Approximate values: calculated results with some random noise added.

Estimated max. ETS over solute jumps for migration of the Sn_{Zn}–V_{Zn} pair in ZnS (zinc sulfide) (F-43m, zinc-blende, neutral charge state) (approximate r2SCAN meta-GGA): 1.36 eV.
In the approximate r2SCAN meta-GGA description of migration of the As_{Si}–V_{Si} pair in TiSi2 (titanium disilicide) (Fddd, C54), the max. ETS over solute jumps is about 0.9 eV.
The approximate r2SCAN meta-GGA data give the max. ETS over solute jumps for migration of the Pd_{Ti}–V_{Ti} pair in Ti (titanium) (P6_3/mmc, hcp) as 1.19 eV.
We consider migration of the Ga_{In}–V_{In} pair in InP (indium phosphide) (F-43m, zinc-blende, 3- charge state), for which the approximate r2SCAN meta-GGA max. ETS over solute jumps is about 2.19 eV.
If you need the max. ETS over solute jumps for migration of the Ca_{Al}–V_{Al} pair in Al2O3 (alumina) (R-3c, corundum, 4- charge state) (remark: 2 of the search's elastic bands or relaxations gave no result, which could hide a lower path; The guest and the vacancy have formal charges of one sign, so they may repel, and be kept together only by the definition), approximate r2SCAN meta-GGA gives 2.37 eV.
[approximate HSE06 hybrid DFT] The max. ETS over solute jumps for migration of the O_{C}–V_{C} pair in SiC (silicon carbide) (P6_3mc, 4H, 2+ charge state) is 2.19 eV.
